Calculated results with some random noise added

{"formula": "4H-SiC", "sg": "P63mc", "case": "B_Si substitutional defect adjacent to a single Si vacancy", "xc": "approximate HSE06", "remark": "B_Si–v_Si(+1) can rearrange into a lower defect; B_Si–v_Si(0) can rearrange into a lower defect; B_Si–v_Si can rearrange into a lower defect; at or just beyond a band edge in HSE06", "ε(+1/0) referenced to the valence band edge [eV]": -0.17}
{"formula": "monoclinic ZrO2", "sg": "P21/c", "case": "substitutional germanium on the zirconium sublattice next to a silicon atom occupying a zirconium site", "xc": "approximate HSE06", "0/-2 charge-state transition energy above the VBM [eV]": 3.69}
{"formula": "zinc-blende BN", "case": "nearest-neighbor pair of a H atom at an interstitial site and a vacant N site", "xc": "approximate HSE06", "remark": "v_N–H_i(-1) can rearrange into a lower defect; v_N–H_i can rearrange into a lower defect", "(0/-1) level measured from the valence band maximum [eV]": 5.34}
{"formula": "α-Al2O3", "case": "vacant O site adjacent to F substituting for O", "xc": "approximate HSE06", "transition level above valence band (0/-1) [eV]": 7.36}